C8H8O2 (Pm); ML-r2SCAN+rVV10; m_h* 4.4 m₀
SnMgCu2Te4 (Pmn21); ML-r2SCANh; estimated electronic band gap 0.91 eV
SrAl4O7 (Pmn21), (110) face; ML-r2SCAN; surface energy 1.43 J/m2
YCdBO5H2 (P21/c); ML-r2SCAN+rVV10; G-modulus 47.9 GPa